{"formula": "BaMnCrCu2S5", "sg": "Cmcm", "xc": "ML-HSE", "estimated energy gap [eV]": 0.53}
{"formula": "Rh2Ba3F12", "sg": "Pn-3m, no. 224", "xc": "ML-HSE", "estimated energy gap [eV]": 4.03}
{"formula": "Re3Te4Cl", "sg": "P-1", "xc": "ML-HSE", "estimated energy gap [eV]": 1.22}
{"formula": "Ba5Sr5Ge4Sb2", "sg": "I-4m2", "xc": "ML-HSE", "estimated energy gap [eV]": 0.63}